Throughout this document, values are a machine-learned model's estimates of what the named functional would produce, not calculations or measurements. Some random noise has been added.

The ML-HSE06 value of the complex binding energy (sum of the two neutral formation energies minus that of the neutral pair) for an extra Ti atom between lattice sites paired with a single Si atom replacing O at nearest-neighbour distance in rutile SnO2 is -0.3 eV.
If ML-HSE06 is used for tetragonal SrTiO3 with the S-on-O substitution sitting right next to the Ru-on-Sr substitution, the resulting neutral-pair binding energy (positive when the pair is more stable than its separate neutral parts) is 1.1 eV.
For the defect-defect binding energy of substitutional Li on the Te site and the Bi_Te substitutional defect in adjacent positions in the monolayer MoTe2 lattice (remark: all defects neutral), ML-HSE06 yields 1.0 eV.
ML-HSE06 puts the pair dissociation energy (energy needed to split the neutral pair into isolated neutral defects) for an interstitial Cl atom and substitutional Si on the Sr site side by side in tetragonal SrTiO3 at 6.52 eV.
